Surrogate-model predictions

| Compound | Space group | System | Method | Remark | Result |
|---|---|---|---|---|---|
| wurtzite AlN | - | complex of a S atom occupying a N site and a W_Al substitution | estimated HSE06 | - | neutral complex dissociation energy 1.89 eV |
| anatase (TiO2) | - | chromium atom at an interstitial site beside tantalum substituting for titanium | surrogate HSE06 | shallow levels aren't counted | +5/+4 thermodynamic level (from VBM) 1.49 eV |
| zinc-blende GaSb | - | one Li atom in an interstitial position paired with a vacant Ga site at nearest-neighbour distance | surrogate HSE06 | - | binding energy (positive if they attract) (v_Ga(-1) + Li_i(+1) → v_Ga–Li_i(0)) 0.51 eV |
| ferroelectric orthorhombic HfO2 | - | Be_i defect paired with an interstitial Fe atom at nearest-neighbour distance | estimated HSE06 | shallow levels aren't counted | +4/+3 level relative to the VBM 2.43 eV |
| fluorite CeO2 | - | complex of chlorine substituting for oxygen and tungsten substituting for cerium | surrogate HSE06 | shallow levels aren't counted | E(0/-1) − E_VBM 3.26 eV |
| rutile SnO2 | P42/mnm | vacant O site paired with an extra, interstitial Fe atom | ML-estimated HSE06 | - | binding energy (positive if they attract) (Fermi level at mid-gap) -0.7 eV |
| beta-Si3N4 | P63/m | interstitial H atom next to the C_i defect | ML-HSE06 | - | binding energy (positive if they attract) (C_i(0) + H_i(+1) → C_i–H_i(+1)) 1.34 eV |
| BeO | P63mc | Sb_i in the 0 charge state, wurtzite | surrogate r2SCAN | - | migration barrier 1.34 eV |